Approximate values from a learned model (not simulated directly)

1. Ca2ReF8 [P-3m1, no. 164]: ML-r2SCAN+rVV10 shifted to the HSE06 gap birefringence Δn at 589 nm 0.0239
2. MgTa2O6 [P42/mnm]: an ML model of an independent-particle absorption spectrum (r2SCAN, shifted to HSE06's gap) birefringence Δn at 589 nm 0.092
3. GaSe3 [P1, no. 1]: ML-r2SCAN+rVV10 shifted to the HSE06 gap birefringence Δn at 589 nm 0.75
4. O11H15N5I [P-1, no. 2]: ML-r2SCAN+rVV10 shifted to the HSE06 gap birefringence Δn at 589 nm 0.167
5. C8H8Ti2OS [P-1, no. 2]: ML-r2SCAN+rVV10 shifted to the HSE06 gap birefringence Δn at 589 nm 0.37
6. LiBPH5 [C2]: ML-r2SCAN+rVV10 shifted to the HSE06 gap birefringence Δn at 589 nm 0.083
7. Rb2O2 [Immm, no. 71]: ML-r2SCAN+rVV10 shifted to the HSE06 gap birefringence Δn at 589 nm 0.085
8. Sn3Br4F8 [P2_1/c, no. 14]: ML-r2SCAN shifted to the HSE06 gap birefringence Δn at 589 nm 0.138